Estimates for ideal, clean interfaces

crystal  functional  remark  work of separation [J/m²]
Ni<sub>2</sub>Ge(001)/CaNb<sub>2</sub>O<sub>4</sub>(010) interface  estimated r2SCAN+rVV10  this method failed a lab check: work of separation  1.51